At the ML-r2SCAN level, La2Cu4AgPt3 (P-4m2) shows a 400–700 nm absorption cross section per volume of a sphere in water in the small-particle limit of 16.6 μm²/μm³.
At the ML-r2SCAN level, NdAl4Zn6 (P-6m2, #187) shows a spectral reflectance R(λ) at 633 nm of 71.1 %.
At the ML-r2SCAN+rVV10 level, ordered Mg0.75Zn0.25Te (P-43m, #215) (temp. 300 K) shows a lattice heat diffusivity of 9.1 mm²/s.
At the ML-r2SCAN level, C14H18O6 (P-1) shows a non-SOC r2SCAN band gap of 3.10 eV.
According to ML-r2SCAN with HSE06's shift, amorphous Si77Zr23 oxynitride with 32% N (remark: a learned potential made the glass; this method failed a lab check) has a refractive index at 633 nm of 1.837.
According to ML-r2SCAN+U, scandium(III) telluride (Sc2Te3) (Ia-3, #206) has an inverse volume compressibility of 44 GPa.
According to ML-r2SCAN+rVV10 with HSE06 band edges, V on Y's site in KSrCaYTe4 (R3m) (in the growth that favours it most) (remark: further charges may be stable) has a defect formation energy of the -1 charge state for E_F at the valence band edge of 1.80 eV.
At the ML-r2SCAN+rVV10 with HSE06 band edges level, a film of cubic CsF(100) on orthorhombic Sr2Nb2O7(010) shows a conduction-band edge of CsF above that of Sr2Nb2O7 of 2.13 eV.
According to ML-r2SCAN, SrAlO2F (P21/m) has a Poisson ratio of 0.303.
At the ML-r2SCAN level, the (0001) facet of MgGePd2F12 (R-3, #148) shows a direction-averaged surface stress (tensile positive) of -0.92 N/m.
At the ML-r2SCAN+rVV10 level, Sr2Au4Sb3As (P-4m2) shows an imaginary part of the interband dielectric function at 1.5 eV of 12.1.
At the ML-r2SCAN level, Ti3ZnN (Cmcm, #63) shows a daylight transmittance of a 10 nm film of 24.8 %.
According to ML-r2SCAN, Cs3MoN3 (Cmcm) has a volume per atom of 25.4 Å^3/atom.
According to ML-r2SCAN, Ba2Ir3CuPt4 (P-4m2, #115) has a ρλ figure of merit along the worst transport axis of 60 ×10⁻¹⁶ Ω m².
According to ML-r2SCAN+U, Mn2Fe2O7 (P21/c) has an energy difference from the first conduction band to the next with the same spin of 0.03 eV.
According to ML-r2SCAN, G-phase MnAl12 has an imaginary part of the interband dielectric function at 2 eV of 43.4.